Crystal, Space group, Functional, T_D [K]
IrAu6Zn, "C2/m, No. 12", ML-r²SCAN, 159
Sb4SnN3, "P63/mmc, No. 194", ML-r²SCAN, 220